These calculated values have been blurred a little, so none is exact.

Approximate DFT-r2SCAN predicts the bulk-to-interface segregation energy ΔE_seg (Al0.25Ga0.75As bulk reference) for a substitutional Zn impurity (Al or Ga site) at the Al0.25Ga0.75As/GaAs(001) interface (sheet concentration of 1.56×10¹⁴ atoms/cm²) to be -0.04 eV.
The approximate r²SCAN+rVV10 with HSE06 band edges number for the Ev(BP) - Ev(Ca2SnO4) of boron phosphide (111)B (F-43m) deposited on calcium orthostannate (010) (Pbam) is about 3.01 eV.
For reference, the approximate r²SCAN+rVV10 work of separation for a film of lithium cobalt oxide (10-14) (R-3m) on CuScS2 (11-20) (P3m1) is 0.90 J/m².
For a system consisting of a native oxygen interstitial complexed with a titanium-on-hafnium substitution (O_i–Ti_Hf) in monoclinic HfO2, the approximate DFT-HSE06 (2+/1+) charge transition level above the VBM is about 1.23 eV.
Here the metastable (2-/3-) charge transition level below the CBM for a vacancy of Zr next to interstitial H in ZrSiO4 (I41/amd) is given by approximate DFT-HSE06 as about 4.72 eV.
Approximate r²SCAN+rVV10 with HSE06 band edges puts the electron injection barrier for iridium ditelluride/1L molybdenum diselenide (remark: this method failed a lab check: a barrier's change between two contacts, against spectra) at 1.1 eV.
For a magnesium-on-boron substitution complexed with a carbon-on-boron substitution (Mg_B–C_B) in BN (#216), we find the approximate DFT-HSE06 E_bind (isolated defects minus complex) for C_B[1-] + Mg_B[1-] ⇌ (C_B–Mg_B)[2-] to be -0.1 eV.
In this work, the change in n-type Schottky barrier height for a-Ti0.50Si0.50/Si (contact sample 19, dopant: S_Si, plane 2, site 1, NN: 4 Si) at the approximate r²SCAN (Ansatz, on VASP's structure, k points: 4) level is about -0.22 eV.
For Al on Si's site next to Al on Si's site in HfSiO4 (I41/amd) (remark: the host may rearrange around Al_Si–Al_Si(+1)), we find the approximate PBE0 (1+/0) charge transition level above the VBM to be about 0.0 eV.
Approximate DFT-HSE06 | a silicon monovacancy complexed with a boron-on-carbon substitution (V_Si–B_C) in 3C-SiC (#216) (remark: B_C–v_Si(-1) can rearrange into a lower defect; v_Si can rearrange into a lower defect) | E_bind (isolated defects minus complex) for Fermi energy at the conduction band edge | about 0.24 eV
The bulk-to-interface segregation energy ΔE_seg (In0.5Ga0.5As bulk reference) for Fe in place of Al, Ga or In at the interface of In0.5Al0.5As on In0.5Ga0.5As(001) (1.44×10¹⁴ per cm²), according to approximate DFT-r2SCAN, is 0.1 eV.
